# Output of a DFT surrogate for real and hypothetical materials (not first-principles results)

Calculations on a single Pt ↔ Ag site swap in RhPtAgIn [F4̄3m] (charge: 0) with ML-DFT (r2SCAN) yield an energy to exchange two nearby atoms of 0.2 eV. Calculations on ScCaSe₂Br [P1̄] with ML-r2SCAN+rVV10 yield an energy of formation of -2.1 eV/atom. Calculations on a (101)-oriented CrSbO₃ surface [Pnma] (from the bulk band edges) with ML-r2SCAN+rVV10 yield an ionization energy of 4.8 eV. Calculations on C₉H₁₈N₂O₃S [P2₁] with ML-hybrid DFT (HSE06) yield an estimated band gap of 6.1 eV. Calculations on Zr₅Ni₆Ge₅ [I4̄m2] with ML-DFT (r2SCAN) yield a bulk modulus of 156 GPa. Calculations on amorphous SiO2/HfO2 with an oxide layer of 50% Ge and 50% Ra with ML-DFT (r2SCAN) (remark: a learned potential made the glass; this method failed a lab check; the HfO2 is largely crystalline) yield a threshold shift of -0.78 V. With ML-DFT (r2SCAN), we obtain for Y₂Zr₂Sn₃Rh₇ [R3m] an estimated band gap of 0.0 eV. With ML-DFT (r2SCAN), we obtain for melt-quenched amorphous Ti₆₆W₃₄ (remark: a learned potential made the glass; the modulus is about 15% above a fully relaxed glass's) a Young's modulus of 110 GPa. With ML-r2SCAN with hybrid band edges, we obtain for the monolayer MoS₂/a-Sc₀.₇La₀.₃O₁.₅ interface (remark: a learned potential made the glass; this method failed a lab check) an electron barrier of 3.4 eV. With ML-r2SCAN with HSE06's shift, we obtain for glassy Hf₀.₆₃Ge₀.₃₇O₀.₈N₀.₈ (remark: a learned potential made the glass; this method failed a lab check) an estimated Tauc gap of 3.4 eV. Calculations on Zn₂ScSb₃(PO₄)₆ [P1] with ML-r2SCAN+U yield a hole mass of 8 m_e. With ML-DFT (PBEsol), we obtain for Sc₂ZrRu [Pnma] a bulk modulus of 95 GPa. Calculations on FrTl3Br4 [Cmmm] with ML-r2SCAN+rVV10 yield a bulk modulus of 18 GPa. With ML-r2SCAN+rVV10, we obtain for C19H16Os2O4 [P1] a mean electron mass of 8 m_e. Calculations on glassy 60In₂O₃-40La₂O₃ (mol%) with ML-r2SCAN+rVV10 (remark: a learned potential made the glass) yield a Young's modulus of 89 GPa. Calculations on amorphous S71Hf29 oxynitride with 33% N with ML-r2SCAN+rVV10 (remark: a learned potential made the glass) yield a Young's modulus of 79 GPa. Calculations on glassy 63.6SiO₂-33.8SrO-2.6Al₂O₃ (mol%) with ML-DFT (r2SCAN) (remark: a learned potential made the glass) yield a static dielectric constant of 7.4. Calculations on Li2AgPS4 [P31] with ML-DFT (r2SCAN) yield an estimated band gap of 2.8 eV. Calculations on Ca₆Br₅Cl₇ [Amm2] with ML-r2SCAN+rVV10 yield an energy of formation of -2.6 eV/atom. Calculations on a (131)-oriented LuCu surface [Cmcm] with ML-RPBE yield an adsorption energy of O by RPBE of -2.7 eV. With ML-hybrid DFT (HSE06), we obtain for AlMo₃Si₂(NH)₂(OH)N₆ [Cm] an estimated band gap of 1.9 eV. With ML-DFT (r2SCAN), we obtain for the neutral point defect V_Bi in La₃CBi [Pnma] (Bi-rich) a defect formation energy of 3.9 eV. Calculations on (Ta,Nb)Ox-inserted amorphous SiO₂/HfO₂ (inserted cations: 75% Ta, 25% Nb) with ML-DFT (r2SCAN) (remark: a learned potential made the glass; this method failed a lab check; the HfO2 is largely crystalline) yield a threshold shift of -0.21 V. Calculations on the neutral point defect V_As in KZnAs [P6̄m2] (As-rich) with ML-r2SCAN+rVV10 yield a defect formation energy of 3.4 eV. Calculations on Ba₆ZrGa₂O₁₁ [P1̄] with ML-hybrid DFT (HSE06) yield an electronic permittivity of 3.6. With ML-r2SCAN+rVV10, we obtain for ZnIn₂Te₄(100) deposited on Y₂SiO₅(111̄) (remark: this method failed a lab check) a work of separation of 0.4 J/m². With an ML model of a dielectric-dependent hybrid + spin-orbit coupling, we obtain for the interface of CaHfO₃ with AgTaₓNb₁₋ₓO₃ (x = 0.5) (substrate: NaTaO₃(001)) (remark: this method failed a lab check) a hole barrier from the first layer into the second of -1.2 eV. Calculations on Ca3Mg9MnBi3Te8 [I-4] with ML-r2SCAN, quasi-harmonic to first order yield a mean linear thermal expansion at 300 K by r2SCAN of 11 10⁻⁶/K. With ML-r2SCAN+rVV10, we obtain for Fm-3m ZrN(100) on P-6m2 ZrTe(10-10) (remark: this method failed a lab check) a work of separation of 1.2 J/m². Calculations on Sc₃Re(NO₂)₄(NO₃)₁₆ [P1] with ML-r2SCAN+rVV10 yield a bulk modulus of 15 GPa. With ML-r2SCAN+rVV10, we obtain for C₁₂Br₂₄CdCl₆N₄O₂ [P1̄] a hole mass of 8 m_e. With ML-r2SCAN+U, we obtain for a (012)-oriented Bi₂SbAsO₈ surface [P2₁/c] an ionization energy of 6.8 eV.